Surrogate-model predictions for real and hypothetical materials.

ML-r2SCAN+rVV10 run on K6Sn3As5 (space group Pmmn), temperature: 300 finished: isotropic average of the lattice thermal conductivity tensor at 300 K without isotopic disorder (phonon Boltzmann equation, r2SCAN meta-GGA) = 0.62 W m-1 K-1
ML-r2SCAN+rVV10 run on SnMo2O8 (space group P2_1/c, no. 14), temperature: 300 finished: isotropic average of the lattice thermal conductivity tensor at 300 K without isotopic disorder (phonon Boltzmann equation, r2SCAN meta-GGA) = 6.4 W m-1 K-1